formula & space group & method & unscreened plasma energy (minimum over polarisation directions) [eV] \\
\hline
Ca2Rh4Ge3Sb & P-4m2 & ML-DFT (r2SCAN) & 2.5 \\
MgSc12Zn2Cu9 & R-3m & ML-DFT (r2SCAN) & 3.5 \\
Ti5Al & Cmmm & ML-DFT (r2SCAN) & 1.9 \\
Ca4Mg2Ni2Au & P31m & ML-DFT (r2SCAN) & 3.2 \\
LaAlIn4Ag6 & Fmmm & ML-DFT (r2SCAN) & 4.0 \\
Sc3Zn2Al & Cmmm & ML-DFT (r2SCAN) & 3.4 \\
Zr2Al3V3Ga3Au3 & P-1 & ML-DFT (r2SCAN) & 1.8 \\
NiCu2Al & P63/mmc & ML-DFT (r2SCAN) & 5.9 \\